| formula | space group | method | IR intensity summed over all modes [km/mol] |
|---|---|---|---|
| monoclinic GaSnI4 | C2/m | ML-r2SCAN+rVV10 and r2SCAN | 860 |
| BaCaMnS3 | P1 | ML-r2SCAN+rVV10 and HSE06 | 2035 |
| monoclinic TaSN | P2_1/c | ML-r2SCAN | 4981 |
| cubic BP | F-43m | ML-r2SCAN | 98 |
| orthorhombic CdGaAsS | Pmn2_1 | ML-r2SCAN and HSE06 | 1077 |
| triclinic MgHgFe4O8 | P-1 | ML-r2SCAN+U and HSE06 | 11202 |
| hexagonal W7MoSe16 | P-6m2 | ML-r2SCAN and PBEsol+U | 261 |
| tetragonal SrMgMo2W2O14 | P-4m2 | ML-r2SCAN | 16807 |
| tetragonal LaAg5F8 | P4_12_12 | ML-r2SCAN | 2931 |
| monoclinic Ba2Y2Si4O13 | C2/c | ML-r2SCAN and HSE06 | 15849 |
| Y2ZnTi3O10 | I-4m2 | ML-r2SCAN | 22568 |
| SrBi2F8 | P-4 | ML-r2SCAN | 3897 |
| tetragonal BiCaNbO6 | P4_2nm | ML-r2SCAN+U and HSE06 | 11873 |
| SrCd3(CO3)4 | R32 | ML-r2SCAN+U and HSE06 | 14126 |
| Sr2CaAl3Ag3P6 | C2/m | ML-r2SCAN+rVV10 and r2SCAN | 6921 |
| monoclinic (O2)SnF5 | C2 | ML-r2SCAN+rVV10 and HSE06 | 2150 |